Surrogate-model predictions

We ran ML-predicted r2SCAN+rVV10 on PtSb (10-11) [P63/mmc] on a Na (110) [Im-3m] substrate and found that its work of separation is 1.64 J m-2.
When Fm-3m CoO(100) on F-43m AgI(110) is calculated with ML-predicted r2SCAN+rVV10, the work of separation is 0.42 J m-2.
When Mo2N (001) [I41/amd] on a Rh (100) [Fm-3m] substrate is calculated with ML-predicted r2SCAN+rVV10, the work of separation is 4.24 J m-2.
We ran ML-predicted r2SCAN+rVV10 on the YF3 (001) (β-YF3 structure)/Mo (110) interface (remark: this method failed a lab check: a work of adhesion's change between two substrates) and found that its work of separation is 0.88 J m-2.